Surrogate-model predictions

Crystal, Symmetry, Case, Functional, Remark, Result
α-quartz SiO₂, "P3₂21, #154", Kᵢ-Li(Si), estimated HSE06, -, complex binding energy for Li(Si)× + Kᵢ• -> (Li(Si)–Kᵢ)• (energy released on pairing) 1.83 eV
romarchite (SnO), -, Cuᵢ-Cu(Sn), surrogate HSE06, shallow levels aren't counted, (+/0) defect level above the top of the valence band 0.01 eV
wurtzite GaN, P63mc, Re on Ga's site next to Sn on Ga's site, ML-predicted HSE06, shallow levels aren't counted, (2+/+) defect level above the top of the valence band 2.1 eV
ordered Hf₀.₅Zr₀.₅O₂, "Pc, #7", "Ta(Hf)-In(Zr), an ordered alloy", ML-predicted HSE06, -, complex binding energy for In(Zr)′ + Ta(Hf)× -> (In(Zr)–Ta(Hf))′ (energy released on pairing) 0.09 eV
2H-AlN, -, Te(N)-Mo(Al), surrogate HSE06, -, complex binding energy for Mo(Al)′ + Te(N)× -> (Mo(Al)–Te(N))′ (energy released on pairing) 2.22 eV
zinc-blende AlAs, "F4̄3m, #216", "diffusion of the N(As)-V(As) complex, +3 charge state", estimated r2SCAN, -, migration barrier 2.2 eV
SiC, F-43m, "Zr migration by the vacancy mechanism, 3C, on Si's site, paired with a vacancy of Si, charge +2", ML-predicted HSE06, -, migration barrier 5.89 eV
2H-WS₂, -, Sn(W)-Si(W), ML-predicted HSE06, shallow levels aren't counted, (2-/3-) defect level below the bottom of the conduction band 0.2 eV
ordered zinc-blende Si₀.₅Ge₀.₅, "F4̄3m, #216", "Ru interstitial migration, +1 charge state", ML-r2SCAN, -, migration barrier 0.9 eV
2H-WSe₂, -, Te(Se)-Sn(W), surrogate HSE06, -, complex binding energy for Sn(W)′ + Te(Se)× -> (Sn(W)–Te(Se))′ (energy released on pairing) -0.05 eV
bixbyite Sc₂O₃, "Ia3̄, #206", "diffusion of the C(O)-V(O) complex, -2 charge state", ML-estimated r2SCAN, -, migration barrier 3.01 eV
HfSiO₄, "I4₁/amd, #141", Si(Hf)-Cl(O), ML-estimated HSE06, -, complex binding energy for Cl(O)• + Si(Hf)•• -> (Cl(O)–Si(Hf))••• (energy released on pairing) 0.66 eV
beta-Ga₂O₃, "C2/m, #12", Mo(Ga)-C(O), ML-HSE06, shallow levels aren't counted, (0/-) defect level above the top of the valence band 3.49 eV
InGaZnO₄, "P2/m, #10", "O(Zn)-Al(Ga), an ordered alloy", surrogate HSE06, -, complex binding energy for Al(Ga)× + O(Zn)•• -> (Al(Ga)–O(Zn))•• (energy released on pairing) 0.16 eV
zinc-blende ZnS, -, Mo(Zn)-C(S), estimated HSE06, -, complex binding energy for neutral pair from neutral constituents (energy released on pairing) 3 eV
θ-Al2O3, C2/m, Hf on Al's site next to interstitial Cr, ML-predicted HSE06, shallow levels aren't counted, (4+/3+) defect level above the top of the valence band 0.57 eV
zinc-blende GaSb, F-43m, Ba on Ga's site next to interstitial Li, ML-estimated HSE06, -, complex binding energy for Ba(Ga)′ + Liᵢ• -> (Ba(Ga)–Liᵢ)× (energy released on pairing) 0.41 eV
zircon-type ZrSiO₄, -, Mo(Zr)-Hf(Si), ML-predicted HSE06, -, complex binding energy for Fermi energy at the valence band edge (energy released on pairing) 0.05 eV
wurtzite ZnO, "P6₃mc, #186", Hᵢ-Te(O), surrogate HSE06, -, complex binding energy for Te(O)× + Hᵢ• -> (Te(O)–Hᵢ)• (energy released on pairing) 0.17 eV
rutile SnO2, P42/mnm, Ti on Sn's site next to Zn on Sn's site, estimated HSE06, -, complex binding energy for Ti(Sn)× + Zn(Sn)× -> (Ti(Sn)–Zn(Sn))× (energy released on pairing) 0.73 eV
monoclinic ZrO2, P21/c, As on O's site next to interstitial Fe, ML-predicted HSE06, -, complex binding energy for neutral pair from neutral constituents (energy released on pairing) 2.09 eV
fcc Rh, "Fm3̄m, #225", diffusion of the P(Rh)-V(Rh) complex, ML-estimated r2SCAN, -, migration barrier 1.13 eV
zinc-blende GaAs, -, Fᵢ-Zn(Ga), ML-predicted HSE06, shallow levels aren't counted, (0/2-) defect level above the top of the valence band 0.61 eV
BN, F-43m, interstitial Cl next to interstitial F, ML-estimated HSE06, shallow levels aren't counted, (-/2-) defect level above the top of the valence band 4.97 eV